the interface of InAlAs (18.75% In) with GaPSb (31.25% Sb) grown on GaAs(001) was studied in ML-HSE06 + spin-orbit coupling (remark: this method failed a lab check), where its VBM of In$_{0.1875}$Al$_{0.8125}$As relative to GaP$_{0.6875}$Sb$_{0.3125}$ equals -0.6 eV.